Machine-learning estimates, not calculations

According to ML-predicted DFT-HSE06, In on Ga's site next to Se on N's site in wurtzite GaN [P63mc] has a binding energy (> 0 is attractive) for neutral defects of -0.19 eV.

At the ML-predicted DFT-HSE06 level, Ga_Si-S_Si in 4H-SiC shows a binding energy (> 0 is attractive) for (Ga_Si-S_Si)[0] from Ga_Si[-] + S_Si[+] of 0.62 eV.

At the surrogate DFT-HSE06 level, C_O-Li_i in alpha-Al2O3 shows a binding energy (> 0 is attractive) for (C_O-Li_i)[5+] from C_O[4+] + Li_i[+] of -1.02 eV.

At the ML-predicted DFT-HSE06 level, P_Si-Co_i in diamond cubic Si shows a binding energy (> 0 is attractive) for (P_Si-Co_i)[0] from P_Si[+] + Co_i[0] + e⁻ of 0.24 eV.